| Compound | Space group | Functional | Magnetic moment per atom [Bohr magnetons per atom] |
|---|---|---|---|
| Sb2Ge3N4 | P-3m1 | ML-r2SCAN | 0.000 |
| Pt5In3Bi | P-3 | ML-r2SCAN | 0.000 |